Estimated by a model fitted to DFT

* hexagonal gallium nitride, pair made of an As-on-N substitution and a Lu-on-Ga substitution: ML-predicted HSE06 binding energy (positive if they attract) (As_N(0) + Lu_Ga(0) → As_N–Lu_Ga(0)) -0.36 eV
* ordered Hf0.5Zr0.5O2 in Pc, no. 7, pair made of a Ga-on-Zr substitution and the H interstitial, compositionally ordered alloy: estimated HSE06 binding energy (positive if they attract) (Fermi level at the conduction band's bottom) -0.28 eV
* zinc blende Si0.5Ge0.5, pair made of an As-on-Ge substitution and a P-on-Si substitution, compositionally ordered alloy: ML-predicted HSE06 binding energy (positive if they attract) (between neutral defects) 0.44 eV
* alpha-quartz germanium dioxide in P3_121, no. 152, pair made of a C-on-Ge substitution and a vacant Ge site: ML-HSE06 binding energy (positive if they attract) (C_Ge(0) + v_Ge(0) → C_Ge–v_Ge(0)) 0.97 eV